Estimates for ideal, clean interfaces

Crystal & Functional & Remark & Result \\
\hline
TiN(001)/Al-ended γ-LiAlO2-structured LiAlO$_{2}$(101) & surrogate r2SCAN+rVV10 & this method failed a lab check: a work of adhesion's change between two substrates & separation work 1.24 J/m^2 \\
P63/mmc Ti2InN(10-10) on Pm-3m HoRh(100) & surrogate r2SCAN+rVV10 & - & ideal work of separation (W$_{sep}$) 2.86 J/m^2 \\